formula & space group & system & theory & remark & result \\
\hline
K2HgZrI6 & R3 & - & ML-r2SCAN+rVV10 and HSE06 & - & high-frequency relative permittivity 4.3 \\
CaMnFeO4 & P-6 & - & ML-r2SCAN+U & - & electron band mass 2.2 mₑ \\
CsRaAuAs & F-43m, No. 216 & (110)-oriented surface & ML-r2SCAN & - & surface energy 0.3 J/m2 \\
NbN (100) [Fm-3m]/ZnTe (110) [F-43m] contact & - & - & ML-r2SCAN+rVV10 with HSE06 band edges & this method failed a lab check & n-type SBH 1.0 eV \\
Ni3Sb on AlGaSb2(110) & - & - & ML-r2SCAN with HSE06 band edges & this method failed a lab check & n-type SBH 0.4 eV \\
amorphous Hf-Mg-Al-Ti-O (cation ratio Hf:Mg:Al:Ti = 39:28:25:8) & - & - & ML-r2SCAN with HSE06's shift & a learned potential made the glass; this method failed a lab check & predicted optical band gap (Tauc) 4.5 eV \\
VZrFe & Pnma, No. 62 & (210)-oriented surface & an ML model of the study of adsorption in HSE06+D4 (starting from r2SCAN's structures) & - & adsorption energy ΔE_H calculated with HSE06+D4 -1.2 eV \\
Ba₂Bi₂MgTi₃O₁₂ & P-3, No. 147 & - & ML-HSE06 & - & predicted bandgap 4.3 eV \\
CaAlSN & Pmc2₁, No. 26 & - & ML-HSE06+D3 & - & predicted bandgap 3.8 eV \\
largely disordered HfRe on HfO₂, with 7 interfacial O atoms per nm² & - & - & ML-r2SCAN & a learned potential made the glass; this method failed a lab check & EWF 3.8 eV \\
amorphous (Ti₀.₉₂Zr₀.₀₈)O₂ & - & - & ML-r2SCAN+rVV10 & a learned potential made the glass & modulus of elasticity in tension 126 GPa \\
amorphous Si42Al26Sc25Y7 oxynitride with 6% N & - & - & an ML model of a learned potential & - & mass density ρm 3.0 g/cm3 \\